Predictions of a model fitted to DFT for materials that may not exist (not calculations).

1. Au4Sn2BiSb (I4/mmm, tetragonal): ML-r²SCAN predicted band gap 0.00 eV
2. ordered Sr0.5Ca0.5SnO3 (R3, rhombohedral): ML-r²SCAN predicted band gap 3.16 eV